Surrogate-model predictions

According to surrogate r2SCAN+rVV10, an indium monosulfide (100) [Pnnm]/gold(I) iodide (001) [P42/ncm] stack has a W_sep of 0.13 J/m^2.
According to surrogate r2SCAN+rVV10, a cadmium selenide (10-10) [P63mc]/copper(I) iodide (10-10) [P63mc] stack has a W_sep of 0.65 J/m^2.
At the surrogate r2SCAN+rVV10 level, a Nb3B2(110) [P4/mbm]/indium vanadate (010) [Cmcm] stack (remark: this method failed a lab check: work of separation) shows a W_sep of 3.01 J/m^2.
At the surrogate r2SCAN+rVV10 level, a Si3Ge(110) [P-4m2] [diamond structure (100)]/beryllium sulfide (100) [F-43m] stack shows a W_sep of 0.98 J/m^2.
According to surrogate r2SCAN+rVV10, Pt(111) on B-ended YB2(0001) (aluminium diboride structure) (remark: this method has passed no lab check, and failed one on pairs that react) has a W_sep of 5 J/m^2.
According to surrogate r2SCAN+rVV10, a titanium disilicide (021) [Cmcm]/aluminum phosphide (110) [F-43m] stack (remark: this method failed a lab check: work of separation) has a W_sep of 1.39 J/m^2.
At the surrogate r2SCAN+rVV10 level, a VNi3(101) [I4/mmm]/Ti3Ge(110) [I-4] stack shows a W_sep of 4.42 J/m^2.
At the surrogate r2SCAN+rVV10 level, a sodium peroxide (10-10) [P-62m]/copper aluminum ditelluride (110) [I-42d] stack shows a W_sep of 1.24 J/m^2.
At the surrogate r2SCAN+rVV10 level, a trititanium aluminide (10-10) [P63/mmc]/copper aluminum ditelluride (001) [I-42d] stack (remark: this method failed a lab check: work of separation) shows a W_sep of 2.06 J/m^2.
At the surrogate r2SCAN+rVV10 level, a zirconium(0001) [P63/mmc]/cadmium sulfide (0001)A [P63mc] stack (remark: this method failed a lab check: work of separation) shows a W_sep of 2.77 J/m^2.
At the surrogate r2SCAN+rVV10 level, an yttrium fluorosulfide (10-10) [P63/mmc]/copper tantalum selenide (110) [P-43m] stack shows a W_sep of 0.5 J/m^2.
At the surrogate r2SCAN+rVV10 level, the pentamolybdenum trisilicide (101)/AgMg(110) interface (remark: this method has passed no lab check, and failed one on pairs that react) shows a W_sep of 2.43 J/m^2.
At the surrogate r2SCAN+rVV10 level, the niobium monoboride (010)/lanthanum(001) interface (remark: this method has passed no lab check, and failed one on pairs that react) shows a W_sep of 2.85 J/m^2.
At the surrogate r2SCAN+rVV10 level, a scandium nitride (100) [Fm-3m]/zinc antimonate (100) [P42/mnm] stack shows a W_sep of 1.37 J/m^2.
At the surrogate r2SCAN+rVV10 level, a LaPd3(100) [Pm-3m]/rubidium iodide (100) [Fm-3m] stack (remark: this method failed a lab check: work of separation) shows a W_sep of 0.63 J/m^2.
At the surrogate r2SCAN+rVV10 level, a potassium chloride (100) [Fm-3m]/barium nickelate (11-20) [P63/mmc] stack shows a W_sep of 0.59 J/m^2.